At the ML-r²SCAN+rVV10 level, a (100)-oriented NH<sub>4</sub>K<sub>5</sub>Zn<sub>4</sub>Ge<sub>5</sub>S<sub>17</sub> surface (space group No. 119) shows a mean tensile surface stress (τ<sub>11</sub> + τ<sub>22</sub>)/2 of 0.15 N/m.